amorphous Co–Ge–B (79 at.% Co, 10 at.% Ge and 11 at.% B)
functional: ML-r2SCAN
remark: a learned potential made the glass
density ρ: 8.57 g cm⁻³

cubic Al2Hf2O7 (#227)
functional: ML-r²SCAN+U
remark: without LO-TO splitting
ω_max(Γ): 812 1/cm

orthorhombic V2Ta5Ge5 (#63), (010) face
functional: ML-PBEsol
surface energy γ: 1.94 J/m2

trigonal Y3As2Sb (#164)
functional: ML-r2SCAN
formation enthalpy: -1.67 eV/atom

orthorhombic KInSe2 (#33), selenium antisite on the indium site (Se(In))
functional: ML-r²SCAN+rVV10 with HSE06 band edges
remark: further charges may be stable
ε(-1/0) − Ev: 1.15 eV

tetragonal CeNp7F32 (#136)
functional: ML-PBEsol+U
high-frequency relative permittivity: 2.68

orthorhombic Ag2BiPd4Au5 (#44)
functional: ML-r2SCAN
formation enthalpy: -0.09 eV/atom

tetragonal YNaO2 (#113)
functional: ML-r2SCAN
isotopically pure average lattice thermal conductivity at 300 K (r2SCAN, BTE): 6.4 W/(m K)

monoclinic CuGeSi3As3 (#8), (11-2) face
functional: ML-r2SCAN
surface energy γ: 0.84 J/m2

chalcopyrite CuBS2, oxygen-for-sulfur substitution (O(S))
functional: an ML model of the study of a defect (r²SCAN, against HSE06's band edges)
remark: further charges may be stable
ΔEf of the defect at midgap under optimal growth conditions for its formation: 1.55 eV

amorphous SiO2/HfO2 with an oxide layer of 50% Ba and 50% Ta
functional: ML-r2SCAN
remark: a learned potential made the glass; this method failed a lab check; the HfO2 is largely crystalline
Vth shift: -0.784 V

orthorhombic NiIn3O6 (#73)
functional: ML-r²SCAN+U and HSE06
high-frequency relative permittivity: 4.83